ML-r2SCAN+rVV10 predicts that amorphous 64Al<sub>2</sub>O<sub>3</sub>·36Nb<sub>2</sub>O<sub>5</sub> (remark: a learned potential made the glass) has an energy of formation of -3.05 eV atom⁻¹.
ML-r2SCAN+rVV10 gives amorphous Si<sub>27</sub>As<sub>9</sub>Te<sub>57</sub>S<sub>7</sub> (remark: a learned potential made the glass) an energy of formation of -0.02 eV atom⁻¹.
ML-r2SCAN+rVV10 predicts that amorphous (SnO<sub>2</sub>)<sub>0.826</sub>(B<sub>2</sub>O<sub>3</sub>)<sub>0.087</sub>(GeO<sub>2</sub>)<sub>0.087</sub> (remark: a learned potential made the glass) has an energy of formation of -1.80 eV atom⁻¹.
ML-r2SCAN+rVV10 gives amorphous Ga<sub>22</sub>Sb<sub>31</sub>Se<sub>47</sub> (remark: a learned potential made the glass) an energy of formation of -0.33 eV atom⁻¹.